Machine-learning estimates for real and hypothetical materials (not simulated directly):

ML-r2SCAN predicts that Pt3Cu5 in P2/m has a predicted bandgap energy of 0.00 eV.

ML-r2SCAN+U predicts that Na2V4GaMoO14 in P-1 (at 300 K) has a kL (no isotope scattering) of 2.17 W m-1 K-1.

ML-r2SCAN+rVV10 predicts that C3H16N6O2Se3 in No. 15 has an electron effective mass of 2.10 m₀.

ML-r2SCAN predicts that AgBiGe2InSb3 in No. 9 has an enthalpy of formation of 0.06 eV/atom.

ML-r2SCAN+rVV10 predicts that a-Sn0.44Zn0.29Ta0.27O1.845 (remark: a learned potential made the glass) has a formation energy of -2.14 eV/atom.

ML-r2SCAN gives LaPdS3Sc in No. 42 (at 300 K) a kL (no isotope scattering) of 1.43 W m-1 K-1.

an ML model of the study of adsorption in HSE06 (starting from r2SCAN's structures) predicts that the (10-11) surface of Zn4GeO6 in P3 has an energy of adsorption of CO from the Heyd–Scuseria–Ernzerhof (HSE06) functional of -0.55 eV.

ML-HSE06 gives BaC2O6Zn(10-14) surface in No. 148 (from the bulk band edges) an ionization potential (IP) of 7.14 eV.

an ML model of a learned potential gives a-Si0.16Sb0.23Se0.61 a mass density ρm of 4.26 g/cm^3.

ML-r2SCAN+rVV10 with HSE06 band edges gives a monoclinic TaAs2(20-1) contact to cubic RuS2(100) (remark: this method failed a lab check) a ΦBn of 0.26 eV.

ML-r2SCAN+rVV10 with HSE06 band edges predicts that an AlB2-type YSi2(10-11) contact to cubic BaTe(100) (remark: this method failed a lab check) has a ΦBn of 0.73 eV.

ML-r2SCAN predicts that GaGeLiSe4 in No. 82 has a r2SCAN high-frequency relative permittivity of 6.04.